Estimates, from a fitted model

Each compound, then its ML-estimated elastic stiffness constant C12 [GPa]
Mo$_3$Sb$_{6.31}$Te$_{0.69}$ is 75
InAsO$_4$ (indium(III) arsenate) is 70
Zn$_2$NiF$_6$ is 97
SiMo$_5$C$_2$ is 201
CoCrRh (Fm-3m, no. 225) is 157
ZrP$_5$ is 39.8
Nb$_{3.9}$Ge$_{0.1}$ is 137
MoFeV is 140
Ag$_{0.81}$Au$_{0.19}$ is 99
KCl$_{0.73}$Br$_{0.27}$ is 7.2
Cs$_2$SeBr$_6$ (cesium hexabromoselenate) (Fm-3m, no. 225) is 9.9
CsBaF$_3$ is 23.2
Re$_{0.31}$Pd$_{0.69}$ is 184